1. Nb₃Au deposited on Ge(111): ML-r2SCAN specific interfacial energy 0.44 J/m2
2. Ga₂Si₂O₇ (#12), for T = 300 K: ML-r2SCAN lattice thermal conductivity κl in the absence of isotopic disorder 7.6 W/m·K
3. CrZn₂MgN₄ (#31): ML-r2SCAN (remark: without LO-TO splitting) highest Γ-point phonon frequency 850 1/cm
4. Ir₃Si₄ (#62), V_Ir×, iridium chemical potential at its upper limit: ML-r2SCAN E_f 2.85 eV
5. Ca₄P₂O (#139): ML-r2SCANh static dielectric constant ε0 26.6
6. NH₄RbCd₂F₆ (#31): ML-r2SCAN+rVV10 effective hole mass 3.5 m_0
7. W₂VNb (#71), (001) face: ML-r2SCAN work function 4.60 eV
8. W₁₂Mo₇Nb₁₆Ti (#164): ML-r2SCAN formation enthalpy -0.09 eV atom⁻¹
9. VInNdN₃ (#129): ML-PBEsol electron-phonon resistivity at 300 K 59 μΩ cm
10. BeGeAs₂ (#33): ML-r2SCAN optical dielectric constant 11.3
11. VNb₂HfAsN₃ (#123): ML-r2SCAN estimated bandgap 0.00 eV
12. TiSi₂N₄ (#164): ML-r2SCAN elastic shear modulus 75 GPa